README: all listed values are machine-learned estimates of what the stated method would give and should not be cited as calculations or measurements. Some random noise has been added.

Checked the ML-estimated HSE06 interstitial binding energy (relative to the existing neutral cluster and a distant neutral interstitial, positive if bound) for interstitial Cu attached to the vacancy-centred N2V cluster in Si and got 2.5 eV.
Evaluating the total binding energy (neutral cluster relative to all its separate neutral parts, positive if bound) for the vacancy-centred N3GeV cluster in silicon with ML-estimated HSE06 gives 7.5 eV.
Going by ML-estimated HSE06, the neutral-pair binding energy (positive when the pair is more stable than its separate neutral parts) for the nearest-neighbour pair of Mo substituting for Si and Nb occupying one Si site in Si should be 2.8 eV.
Estimated pair dissociation energy (energy needed to split the neutral pair into isolated neutral defects) for an extra Hf atom between lattice sites and Fe occupying one Si site on neighbouring sites in SiGe (ML-estimated HSE06): 2.4 eV.
